# Surrogate-model predictions for materials that may not exist (not first-principles results)

[ML-DFT (r2SCAN)] Sc8Ti4Ge3Ru3 [P4mm, No. 99]: max. plasma freq. = 2.22 eV
[ML-DFT (r2SCAN)] Pd4Os9Sn2Ni8Zn [I4/mmm, No. 139]: max. plasma freq. = 3.95 eV
[ML-DFT (r2SCAN)] hafnium titanium nitride Hf2TiN2 [C2/m, No. 12]: max. plasma freq. = 3.73 eV
[ML-DFT (r2SCAN)] Ga2Y3Si24O3 [P4/mmm, No. 123]: max. plasma freq. = 2.84 eV
[ML-r2SCAN+rVV10] WNb3Se2S6 [Imm2, No. 44]: max. plasma freq. = 2.11 eV
[ML-DFT (r2SCAN)] MnPdZn2 intermetallic [P4/mmm, No. 123]: max. plasma freq. = 6.12 eV
[ML-DFT (r2SCAN)] Ir6AsTe2 [I4mm]: max. plasma freq. = 3.88 eV
[ML-DFT (r2SCAN)] Dy3Nb4Al2Si4Ni2 [P4/mbm, No. 127]: max. plasma freq. = 2.33 eV
[ML-DFT (r2SCAN)] Ba3La2Mg25In35 intermetallic [Cmmm, No. 65]: max. plasma freq. = 4.47 eV
[ML-DFT (r2SCAN)] Ti2Ta3Ag2 intermetallic [Cmmm, No. 65]: max. plasma freq. = 4.83 eV
[ML-DFT (r2SCAN)] Mg7ZrSi4Ru24 [R-3m, No. 166]: max. plasma freq. = 3.61 eV
[ML-DFT (r2SCAN)] NbMo5 intermetallic [Cmmm, No. 65]: max. plasma freq. = 7.72 eV